# Approximate values from a learned model for known or invented materials (not first-principles results)

[ML-r2SCAN meta-GGA] Ca2CoInC (P4/mmm, No. 123): longitudinal wave speed c_L = 5.26 km/s
[ML-r2SCAN meta-GGA] FeGeS (P2_1/c, No. 14): universal elastic anisotropy index = 0.256
[ML-r2SCAN meta-GGA] YPt7 (Fm-3m, No. 225): Fermi-level density of states g(E_F) in the presence of SOC = 1.10 per eV per atom
[ML-r2SCAN meta-GGA] LaNdSiGeAu2 (Pbam, No. 55): average sound velocity = 2.47 km/s
[ML-r2SCAN+rVV10] Eu3AuO (Pm-3m, No. 221): elastic tensor component C12 = 36 GPa
[ML-r2SCAN meta-GGA] Zr2W21Al6 (Fm-3m, No. 225): imaginary part of the interband dielectric function at 0.75 eV = 59
[ML-r2SCAN meta-GGA] Zr20Sc6Sb4F5 (Cm, No. 8): imaginary part of the interband dielectric function at 3 eV = 13.6
[ML-r2SCAN meta-GGA] BaLi2GeSe4 (Ama2): highest electromechanical coupling constant K² (thickness mode) = 1.14 %